formula, symmetry, method, remark, result
H7O2Br3, "I4/mmm, no. 139", ML-r²SCAN, without LO-TO splitting, maximum zone-center phonon frequency (no LO-TO splitting) 3614 1/cm
SrSn2Cl6·5H2O, "C2/c, no. 15", ML-r2SCAN+rVV10, -, electron effective mass m* 2.20 m_e
Be4Al2SiP6, "C2/m, no. 12", ML-r²SCAN, -, shear modulus G 60 GPa
In3Ni4Sn4Bi2Rh2, "Pm-3m, no. 221", ML-r²SCAN, -, plasma frequency ω_p 4.37 eV
RbCoO2, Fd-3m, ML-r²SCAN, -, B_0 85 GPa
Na6SrCa2Zn3As6, P1, ML-r²SCAN, -, electron effective mass m* 0.156 m_e
Tl2SiTe3, "P21/c, no. 14", ML-r2SCAN+rVV10, -, enthalpy of formation -0.24 eV/atom
rock salt-structured calcium oxide (110)–AgMg(110) interface, -, ML-r2SCAN+rVV10 with HSE06 band edges, -, electron injection barrier 1.72 eV
MgAu14In, "Amm2, no. 38", ML-r²SCAN, -, B_0 138 GPa
Sr2Ag3Fe6, P-4m2, ML-r²SCAN, -, plasma frequency ω_p 3.17 eV
melt-quenched amorphous Si0.82B0.18O0.801N0.739, -, ML-r2SCAN+rVV10, a learned potential made the glass, Young's modulus 139 GPa
amorphous Al69Sc31 oxide, -, ML-r2SCAN with HSE06's shift, a learned potential made the glass; this method failed a lab check, predicted Tauc bandgap E_g 5.85 eV